Surrogate-model predictions

ML-r2SCAN+rVV10 gives Ag2Ba4O5 (P-3m1) a modulus of elasticity in shear of 23.2 GPa.
ML-r2SCAN+rVV10 gives monolayer MoSi2N4 on TiC(100) a work of adhesion W_adh for rigid separation of 0.39 J/m^2.